Rough figures, taken from calculations and perturbed at random

rhombohedral LaAlO3, Hf_Al substitution beside Hf at an Al site by approximate HSE06 (remark: the host may rearrange around Hf_Al–Hf_Al(0)) → binding energy (positive if they attract) (Fermi level at the conduction band's bottom) 0.77 eV
wurtzite GaN (P63mc), Cd on Ga's site next to Ge on Ga's site by approximate HSE06 → pair binding energy for a Fermi level at the conduction band's bottom 0.92 eV